However they are worded, all statements below give machine-learned estimates of the named method's results, not calculations or measurements. Some random noise has been added.

The ML-predicted r2SCAN work of separation (relaxed, with the impurity staying on whichever surface gives the lower energy) for the Ni(001)-on-delafossite-type PdCoO2(01-12) interface carrying O at 9.4 atoms per nm² (remark: not checked against measurements) is 1.6 J/m².
When a layer of TiAl(101) on a substrate of HfO2(-111) (baddeleyite structure) with 1.1e15 atoms/cm² of B sandwiched between them (remark: not checked against measurements) is treated with ML-predicted r2SCAN, the film-substrate work of separation (including relaxation, with the impurity remaining on the surface where it is more stable) is 1.5 J/m².
Checked the ML-predicted r2SCAN interfacial work of separation for NiAl(110) in contact with HfO2(111) (baddeleyite structure) across an interface containing an amount of H equivalent to 1/2 ML (remark: not checked against measurements) and got 0.7 J/m².
For Ag(001) in contact with GeO2(100) (rutile structure) across an interface containing a sheet density of 4.0e14 Cl atoms per cm² (remark: not checked against measurements), ML-predicted r2SCAN gives the work of separation after relaxation as 0.2 J/m².
Entry for the Ag(001)/W2C(111) (ζ-Fe2N structure) boundary decorated with 3.1 atoms/nm² of N (remark: not checked against measurements): ML-predicted r2SCAN impurity-modified work of separation = about 1.1 J/m2.
Property: interfacial work of separation; system: the Cu(111)/SiO2(101) (α-cristobalite structure) interface with C at a coverage of 0.19 ML (remark: not checked against measurements); ML-predicted r2SCAN value: 0.3 J/m².
If ML-predicted r2SCAN+rVV10 is used for the V(110)/TeO2(101) (paratellurite structure) junction incorporating Ti at 0.50 monolayer coverage (remark: this method failed a lab check: a work of adhesion's change between two substrates), the resulting interfacial work of separation (both surfaces relaxed, impurity retained by the one that binds it more strongly) is 0.7 J/m².
The interfacial work of separation (both surfaces relaxed, impurity retained by the one that binds it more strongly) that ML-predicted r2SCAN assigns to the Zn(0001)/rock salt-type LiCl(001) junction incorporating 1.3e15 H atoms per square centimetre (remark: not checked against measurements) is 0.05 J/m2.
The predicted work of adhesion (energy per area to part the interface into relaxed surfaces, leaving the impurity where the energy is lower) for Ag(111) deposited over S at 7.6 atoms per nm² on molybdenum disilicide-type MoSi2(001) (remark: this method has passed no lab check, and failed one on pairs that react), using ML-predicted r2SCAN+rVV10, is 0.8 J/m2.
ML-predicted r2SCAN relaxed work of separation for M′-fergusonite-type YTaO4(010) covered first with 2.5 atoms/nm² of Ti and then with Ir(111) (remark: not checked against measurements): 0.84 J/m².
With exchange and correlation described by ML-predicted r2SCAN+rVV10, the work of adhesion (energy per area to part the interface into relaxed surfaces, leaving the impurity where the energy is lower) for the Ag(111)/Ta-ended TaN(0001) (tungsten carbide structure) boundary decorated with N at 11.5 atoms per nm² (remark: this method has passed no lab check, and failed one on pairs that react) is 0.76 J/m².
In the case of the Pd(001)/W-ended CuAl2-type W2B(001) boundary decorated with 0.56 ML of H (remark: not checked against measurements), the relaxed work of separation from ML-predicted r2SCAN is 3.6 J/m².
Evaluating the interfacial work of separation for the W(110)/S-ended 211 MAX-type Ti2SC(0001) junction incorporating 3/4 ML of Mg (remark: not checked against measurements) with ML-predicted r2SCAN gives about 2.4 J/m².
Within ML-predicted r2SCAN, the separation energy per unit area (after relaxation, impurity kept on the side that minimizes the energy) for the Cd(0001)/LiTaO3(11-20) (lithium niobate structure) interface with Cl at 3/4 monolayer coverage (remark: not checked against measurements) comes to 0.6 J/m².
Within ML-predicted r2SCAN+rVV10, the work of separation after relaxation for the interface between Ag(001) and Ta-ended 211 MAX-type Ta2AlC(0001) containing Al at 3.1 atoms per nm² (remark: this method has passed no lab check, and failed one on pairs that react) comes to 3.3 J/m².
If you need the film-substrate work of separation (including relaxation, with the impurity remaining on the surface where it is more stable) for Ru(0001) in contact with SrO(110) (rock salt structure) across an interface containing Cl at 8.0 atoms per nm² (remark: this method failed a lab check: a work of adhesion's change between two substrates), ML-predicted r2SCAN+rVV10 gives 1.2 J/m².
